According to ML-r2SCAN, amorphous Fe–Si–B (74 at.% Fe, 8 at.% Si and 18 at.% B) (remark: a learned potential made the glass; the modulus is about 15% above a fully relaxed glass's) has a tensile modulus of 175 GPa. At the ML-r²SCAN+rVV10 level, amorphous Hf82Ba18 oxide (remark: a learned potential made the glass) shows a tensile modulus of 112 GPa. At the ML-r2SCAN level, amorphous Zr–Fe–B (67 at.% Zr, 12 at.% Fe and 21 at.% B) (remark: a learned potential made the glass; the modulus is about 15% above a fully relaxed glass's) shows a tensile modulus of 91 GPa. According to ML-r²SCAN+rVV10, amorphous Ta$_{0.47}$B$_{0.38}$Hf$_{0.15}$O$_{x}$ (remark: a learned potential made the glass) has a tensile modulus of 78 GPa. According to ML-r²SCAN+rVV10, amorphous B60N11H21Si8 at 1.729 g/cm³ (remark: a learned potential made the glass) has a tensile modulus of 108 GPa. At the ML-r²SCAN+rVV10 level, amorphous Si–Sb–Te–S (35 at.% Si, 19 at.% Sb, 30 at.% Te and 16 at.% S) (remark: a learned potential made the glass) shows a tensile modulus of 26.5 GPa. According to ML-r2SCAN, amorphous Zr–Cr–B (66 at.% Zr, 24 at.% Cr and 10 at.% B) (remark: a learned potential made the glass; the modulus is about 15% above a fully relaxed glass's) has a tensile modulus of 76 GPa. According to ML-r²SCAN+rVV10, amorphous In$_{0.48}$Zn$_{0.21}$W$_{0.18}$Sn$_{0.13}$O$_{x}$ (remark: a learned potential made the glass) has a tensile modulus of 94 GPa. According to ML-r2SCAN, amorphous Fe–Hf–Co–B (49 at.% Fe, 14 at.% Hf, 11 at.% Co and 26 at.% B) (remark: a learned potential made the glass; the modulus is about 15% above a fully relaxed glass's) has a tensile modulus of 172 GPa. According to ML-r²SCAN+rVV10, amorphous Ge–As–Te–Se (27 at.% Ge, 21 at.% As, 28 at.% Te and 24 at.% Se) (remark: a learned potential made the glass) has a tensile modulus of 21.8 GPa. According to ML-r²SCAN+rVV10, amorphous Hf$_{0.35}$Zr$_{0.26}$P$_{0.24}$La$_{0.15}$O$_{x}$ (remark: a learned potential made the glass) has a tensile modulus of 98 GPa. At the ML-r²SCAN+rVV10 level, amorphous SiLuO$_{x}$ (Si:Lu = 86:14) (remark: a learned potential made the glass) shows a tensile modulus of 68 GPa. According to ML-r2SCAN, amorphous Pd–Mo–B (27 at.% Pd, 10 at.% Mo and 63 at.% B) (remark: a learned potential made the glass; the modulus is about 15% above a fully relaxed glass's) has a tensile modulus of 169 GPa. According to ML-r²SCAN+rVV10, amorphous Ti83Pb14Si3 oxide (remark: a learned potential made the glass) has a tensile modulus of 98 GPa. At the ML-r2SCAN level, amorphous Mo–Al–W (68 at.% Mo, 18 at.% Al and 14 at.% W) (remark: a learned potential made the glass; the modulus is about 15% above a fully relaxed glass's) shows a tensile modulus of 179 GPa. According to ML-r²SCAN+rVV10, amorphous Si93B7 oxynitride with 31% N (remark: a learned potential made the glass) has a tensile modulus of 111 GPa. At the ML-r2SCAN level, amorphous W–Mo–Zr (70 at.% W, 16 at.% Mo and 14 at.% Zr) (remark: a learned potential made the glass; the modulus is about 15% above a fully relaxed glass's) shows a tensile modulus of 177 GPa. At the ML-r²SCAN+rVV10 level, amorphous Ta70B30 oxide (remark: a learned potential made the glass) shows a tensile modulus of 79 GPa. At the ML-r²SCAN+rVV10 level, amorphous Ge47Sb27Te26 (remark: a learned potential made the glass) shows a tensile modulus of 38.9 GPa. At the ML-r²SCAN+rVV10 level, amorphous Ge–As–Te–Se (9 at.% Ge, 13 at.% As, 19 at.% Te and 59 at.% Se) (remark: a learned potential made the glass) shows a tensile modulus of 15.0 GPa. According to ML-r²SCAN+rVV10, amorphous Si-Sr-B-O-N (cation ratio Si:Sr:B = 52:41:7, N/(N+O) = 0.25) (remark: a learned potential made the glass) has a tensile modulus of 72 GPa. At the ML-r²SCAN+rVV10 level, amorphous As–P–Te–Se (7 at.% As, 18 at.% P, 23 at.% Te and 52 at.% Se) (remark: a learned potential made the glass) shows a tensile modulus of 15.8 GPa. At the ML-r2SCAN level, amorphous Co–W–Ta–B (67 at.% Co, 6 at.% W, 5 at.% Ta and 22 at.% B) (remark: a learned potential made the glass; the modulus is about 15% above a fully relaxed glass's) shows a tensile modulus of 199 GPa. According to ML-r²SCAN+rVV10, amorphous Ge28As17Se55 (remark: a learned potential made the glass) has a tensile modulus of 19.6 GPa.